Approximate values from a learned model (not calculations):

Ga7Se10 in R32 was studied in ML-r2SCAN+rVV10 and r2SCAN, where its largest shear d equals 2.44 pC/N.
Within ML-r2SCAN+rVV10, PuTe3 in Cmcm is found to have a highest plasma frequency of 6.20 eV.